Estimates, from a fitted model

# ML-estimated thermal conductivity [W/(m K)]; ML-estimated volume per atom [Å³ per atom]
Co1 H1 S3 Sb1 Tl1: 0.75 21.1
Ga1 Na1 S2 (Pna2$_1$): 3.60 22.5
Te$_2$Ge$_{0.57}$Si$_{0.43}$: 1.33 31.7
Ca4 Er1 O10 Y3: 1.85 14.33
Al1 As7 Ba3 Hg6: 0.75 26.6
Al2 Rh2 Yb1: 28.5 17.38
Ca4 O15 Y2 (P2$_1$/c): 2.56 13.10
Br4 I2 Mg1 Zn2: 0.82 32.5